Estimated by a model fitted to DFT

Task: estimate the ML-predicted r2SCAN+rVV10 result for rhombohedral Ga₂O₃(10-11) with a cubic BeS(110) overlayer.
Answer: work of separation (WoS) 1.29 J/m²

Q: What does ML-predicted r2SCAN+rVV10 give for I41/a CaWO4(112) on Ibam Ba2ZnSb2(010)?
A: The work of separation (WoS) is 0.75 J/m².

Task: estimate the ML-predicted r2SCAN+rVV10 result for orthorhombic AuSn₄(110) with a face-centered cubic Rh(100) overlayer.
Answer: work of separation (WoS) 3.36 J/m²

Task: estimate the ML-predicted r2SCAN+rVV10 result for Ibam Ti6Ge5(010) on Fm-3m Cs2TeBr6(100) (remark: this method failed a lab check: work of separation).
Answer: work of separation (WoS) 0.43 J/m²

Task: estimate the ML-predicted r2SCAN+rVV10 result for A15 W(111) with a hexagonal C(0001) overlayer.
Answer: work of separation (WoS) 1.08 J/m²

Task: estimate the ML-predicted r2SCAN+rVV10 result for Fd-3m YIr2(111) on Fm-3m Pb(100).
Answer: work of separation (WoS) 2.46 J/m²

Q: What does ML-predicted r2SCAN+rVV10 give for Cmcm SrSn(010) on P21/c LaVO4(010) (remark: this method failed a lab check: work of separation)?
A: The work of separation (WoS) is 0.78 J/m².

Q: What does ML-predicted r2SCAN+rVV10 give for CsCl-type YAg(100) with a face-centered cubic Pt(111) overlayer?
A: The work of separation (WoS) is 5.02 J/m².

Q: What does ML-predicted r2SCAN+rVV10 give for trigonal Ta₂C(0001) with a cubic SrTl(110) overlayer?
A: The work of separation (WoS) is 2.41 J/m².

Q: What does ML-predicted r2SCAN+rVV10 give for cubic MgAu(110) with an orthorhombic RuB₂(100) overlayer?
A: The work of separation (WoS) is 2.56 J/m².

Q: What does ML-predicted r2SCAN+rVV10 give for cubic CeO₂(110) with a cubic Si(110) overlayer?
A: The work of separation (WoS) is 2.59 J/m².

Task: estimate the ML-predicted r2SCAN+rVV10 result for CaFe2O4-type SrY₂O₄(001) with an orthorhombic Ag₂BaSnS₄(001) overlayer.
Answer: work of separation (WoS) 0.62 J/m²

Q: What does ML-predicted r2SCAN+rVV10 give for cubic Ni₃Ge(110) with a monoclinic Cu₆Sn₅(100) overlayer?
A: The work of separation (WoS) is 3.26 J/m².

Q: What does ML-predicted r2SCAN+rVV10 give for hexagonal LiO(0001) with a cubic Rb₂Te(111) overlayer?
A: The work of separation (WoS) is 0.98 J/m².

Task: estimate the ML-predicted r2SCAN+rVV10 result for trigonal SrMg₂Bi₂(0001) with a hexagonal LaZn₅(0001) overlayer (remark: this method failed a lab check: work of separation).
Answer: work of separation (WoS) 1.44 J/m²

Task: estimate the ML-predicted r2SCAN+rVV10 result for orthorhombic Pd₇Se₄(010) with a 413 MAX phase AlTi₄N₃(0001) overlayer.
Answer: work of separation (WoS) 4.18 J/m²

Q: What does ML-predicted r2SCAN+rVV10 give for tetragonal ZnCN₂(110) with a tetragonal TaAs(101) overlayer (remark: this method failed a lab check: work of separation)?
A: The work of separation (WoS) is 0.96 J/m².

Task: estimate the ML-predicted r2SCAN+rVV10 result for cubic LaMg(110) with a hexagonal VB₂(10-11) overlayer.
Answer: work of separation (WoS) 2.7 J/m²

Task: estimate the ML-predicted r2SCAN+rVV10 result for tetragonal AlInP₂(001) [zincblende (100)] with a SiC(100) (F-43m) overlayer.
Answer: work of separation (WoS) 2.22 J/m²

Task: estimate the ML-predicted r2SCAN+rVV10 result for body-centered cubic Nb(110) with a CsCl-type TbMg(100) overlayer.
Answer: work of separation (WoS) 2.94 J/m²

Task: estimate the ML-predicted r2SCAN+rVV10 result for Pnma SrZrO3(010) on Fm-3m CaS(100).
Answer: work of separation (WoS) 1.73 J/m²

Q: What does ML-predicted r2SCAN+rVV10 give for cubic CdSe(100) with an orthorhombic Ba₃P₄(110) overlayer?
A: The work of separation (WoS) is 0.87 J/m².

Task: estimate the ML-predicted r2SCAN+rVV10 result for hexagonal Pt₂B(0001) with a cubic LiZn(111) overlayer.
Answer: work of separation (WoS) 2.73 J/m²

Q: What does ML-predicted r2SCAN+rVV10 give for P21/m HfTe3(001) on R-3m NaHoS2(10-11) (remark: this method failed a lab check: work of separation)?
A: The work of separation (WoS) is 0.29 J/m².

Q: What does ML-predicted r2SCAN+rVV10 give for orthorhombic FeSi₂(110) with a wurtzite-stannite Cu₂CdSiS₄(010) overlayer?
A: The work of separation (WoS) is 1.24 J/m².

Q: What does ML-predicted r2SCAN+rVV10 give for the K(110)/anatase-structured TiO₂(001) interface (remark: this method failed a lab check: a work of adhesion's change between two substrates)?
A: The interfacial cleavage energy is 1.23 J/m².

Q: What does ML-predicted r2SCAN+rVV10 give for cubic PrH₂(110) with a cubic Mo₃Si(110) overlayer?
A: The work of separation (WoS) is 2.8 J/m².

Q: What does ML-predicted r2SCAN+rVV10 give for hexagonal Mg(0001) with a CuAu-type NbIr(101) overlayer?
A: The work of separation (WoS) is 2.85 J/m².

Q: What does ML-predicted r2SCAN+rVV10 give for β-DyH₂(111) with a tetragonal TiSb₂(110) overlayer?
A: The work of separation (WoS) is 1.62 J/m².

Q: What does ML-predicted r2SCAN+rVV10 give for the Au(001)/Ti-ended Ti₂SC(0001) interface (remark: this method has passed no lab check, and failed one on pairs that react)?
A: The interfacial cleavage energy is 4.39 J/m².

Task: estimate the ML-predicted r2SCAN+rVV10 result for L12 ScRh₃(111) with an α-Co₂Si(001) overlayer.
Answer: work of separation (WoS) 4.26 J/m²

Task: estimate the ML-predicted r2SCAN+rVV10 result for R-3m Sb(0001) on I-42m Cu2ZnGeS4(001) (remark: this method failed a lab check: work of separation).
Answer: work of separation (WoS) 0.5 J/m²